Machine-learning estimates, not calculations

| Formula | System | Method | Migration barrier [eV] |
|---|---|---|---|
| β-Ga2O3 | diffusion of oxygen-site phosphorus via oxygen vacancies, q = +1 | surrogate r2SCAN | 2.49 |